Estimates, from a fitted model

Columns: ML-estimated enthalpy of formation ΔH_f [eV per atom]; ML-estimated thermal conductivity λ [W/(m K)]; ML-estimated bulk modulus K [GPa]; ML-estimated melting point [K]
Na2Bi4CS2O15, -1.57, 0.9, 60, 1066
SiBMo (Cmcm, No. 63), -0.45, 30, 239, 2170
K4NaGdWCl12, -2.04, 0.73, 19.7, 810
CaBeCl4 (P21/c, No. 14), -2.23, 1.6, 23.3, 733
Na2PdF6, -2.23, 2.1, 32.6, 786
AgSe3 (Cmcm, No. 63), -0.02, 0.57, 28.6, 621
Gd3YSn2O10, -3.20, 2.0, 161, 2247
EuO2, -2.91, 5.4, 167, 2088